Values estimated by a neural network for materials that may not exist (not simulated directly):

* TiSn3O8 [Pmm2], at 300 K: ML-DFT-r2SCAN phonon frequency below which 50% of the heat is carried 86.9 cm⁻¹
* RbIrPoO6 [P312, trigonal], temp. 300 K: ML-DFT-r2SCAN phonon frequency below which 50% of the heat is carried 47.9 cm⁻¹
* Al2BiSb [I-42d, tetragonal], temp. 300 K: ML-r2SCAN+rVV10 phonon frequency below which 50% of the heat is carried 34.3 cm⁻¹
* P2O5 [P41212], at 300 K: ML-DFT-r2SCAN phonon frequency below which 50% of the heat is carried 103 cm⁻¹
* TiFe2Ni2PtO10 [P1, triclinic], temp. 300 K: ML-r2SCAN+U phonon frequency below which 50% of the heat is carried 63.5 cm⁻¹
* MgTiTeO6 [P312, trigonal], temp. 300 K: ML-r2SCAN+U phonon frequency below which 50% of the heat is carried 79.6 cm⁻¹
* SrPbV2O8 [C2/c, monoclinic], temp. 300 K: ML-DFT-r2SCAN phonon frequency below which 50% of the heat is carried 45.9 cm⁻¹
* Sr5GeP2 [Pnma, orthorhombic], temp. 300 K: ML-r2SCAN+rVV10 phonon frequency below which 50% of the heat is carried 39.6 cm⁻¹
* C8H14O4 [P1, triclinic], temp. 300 K: ML-DFT-r2SCAN phonon frequency below which 50% of the heat is carried 52.5 cm⁻¹
* Rb2Ag2GeTe4 [C222, orthorhombic], temp. 300 K: ML-r2SCAN+rVV10 phonon frequency below which 50% of the heat is carried 19.9 cm⁻¹
* BaLa2CuO5 [I4cm, tetragonal], temp. 300 K: ML-r2SCAN+U phonon frequency below which 50% of the heat is carried 51.3 cm⁻¹
* Mg5Sn2Ge3As5P5 [Cc, monoclinic], temp. 300 K: ML-DFT-r2SCAN phonon frequency below which 50% of the heat is carried 39.9 cm⁻¹
* trigonal lithium hexafluorozirconate, temp. 300 K: ML-DFT-r2SCAN phonon frequency below which 50% of the heat is carried 79.5 cm⁻¹
* NiZnS2 [Pmna, orthorhombic], temp. 300 K: ML-DFT-r2SCAN phonon frequency below which 50% of the heat is carried 49.1 cm⁻¹
* Li2CdSiSe4 [Pmn2_1, orthorhombic], temp. 300 K: ML-DFT-r2SCAN phonon frequency below which 50% of the heat is carried 28.0 cm⁻¹
* BeS [P63mc], at 300 K: ML-DFT-r2SCAN phonon frequency below which 50% of the heat is carried 148 cm⁻¹